According to ML-r2SCAN+rVV10, a-Al₀.₉₃Zr₀.₀₇ (2.519 g/cc) (remark: a learned potential made the glass) has a Young's modulus of 114 GPa. At the ML-r2SCAN+rVV10 level, non-crystalline Ag₀.₃₉Sn₀.₂₈Te₀.₃₃ (remark: a learned potential made the glass) shows a Young's modulus of 35 GPa. According to ML-r2SCAN+rVV10, melt-quenched amorphous (Ta2O5)0.708(Al2O3)0.123(Bi2O3)0.057(BaO)0.113 (remark: a learned potential made the glass) has a Young's modulus of 86 GPa. According to ML-r2SCAN+rVV10, non-crystalline In₀.₆₅Sn₀.₁₉Ga₀.₁₆O₁.₅₉ (remark: a learned potential made the glass) has a Young's modulus of 113 GPa. According to ML-r2SCAN+rVV10, non-crystalline Sc₀.₆₁La₀.₂₄Al₀.₁₅O₁.₅ (remark: a learned potential made the glass) has a Young's modulus of 117 GPa. According to ML-r2SCAN+rVV10, amorphous Ta42Nb23Ca18Lu17 oxide (remark: a learned potential made the glass) has a Young's modulus of 85 GPa. At the ML-r2SCAN+rVV10 level, non-crystalline Sr₀.₇Al₀.₁₇Mg₀.₀₆B₀.₀₇O₁.₁₂ (remark: a learned potential made the glass) shows a Young's modulus of 61 GPa. According to ML-r2SCAN+rVV10, non-crystalline Sn₀.₂₂As₀.₁₆Se₀.₆₂ (remark: a learned potential made the glass) has a Young's modulus of 19 GPa. At the ML-r2SCAN+rVV10 level, non-crystalline In₀.₁Ge₀.₁₄Se₀.₇₆ (remark: a learned potential made the glass) shows a Young's modulus of 17 GPa. At the ML-r2SCAN+rVV10 level, non-crystalline Al₀.₀₈Ge₀.₃₅S₀.₅₇ (remark: a learned potential made the glass) shows a Young's modulus of 31 GPa. According to ML-r2SCAN+rVV10, amorphous Hf80Zr11Ta9 oxide (remark: a learned potential made the glass) has a Young's modulus of 146 GPa. According to ML-r2SCAN+rVV10, amorphous Ge21Te32Se47 (remark: a learned potential made the glass) has a Young's modulus of 16 GPa.